Machine-learning estimates, not calculations

Crystal; Functional; Remark; Ideal work of separation [J m⁻²]
film of cubic SrMnO3(100) on cubic MgSe(100); ML-predicted r²SCAN+rVV10; -; 1.83
film of cubic LaPd3(111) on hexagonal Si3N4(10-10); ML-predicted r²SCAN+rVV10; this method failed a lab check: work of separation; 2.38
Cmcm YGe(010) on Fm-3m Co(110); ML-predicted r²SCAN+rVV10; -; 2.96
film of orthorhombic PdGe(011) on hexagonal MoC(11-20); ML-predicted r²SCAN+rVV10; -; 2.63
film of bcc Nb(110) on AuCu3-type TmIn3(100); ML-predicted r²SCAN+rVV10; -; 2.99
film of hexagonal NiSb(0001) on hexagonal BN(0001); ML-predicted r²SCAN+rVV10; this method failed a lab check: work of separation; 0.69
I41/amd Sn(100) on Fm-3m ZrN(100); ML-predicted r²SCAN+rVV10; -; 1.42
film of orthorhombic Ag3Sn(001) on trigonal CaSb2O6(11-20); ML-predicted r²SCAN+rVV10; this method failed a lab check: work of separation; 1.12
I4/mmm TiGa3(112) on Fm-3m KF(100); ML-predicted r²SCAN+rVV10; this method failed a lab check: work of separation; 0.58
CoAl(110) on SrVO3(110) (cubic perovskite structure); ML-predicted r²SCAN+rVV10; this method has passed no lab check, and failed one on pairs that react; 1.4
I4/mmm SnF4(001) on Fm-3m SrS(100); ML-predicted r²SCAN+rVV10; -; 0.48
film of γ′-Cu3Al(100) on orthorhombic SrCaSi(100); ML-predicted r²SCAN+rVV10; this method failed a lab check: work of separation; 1.4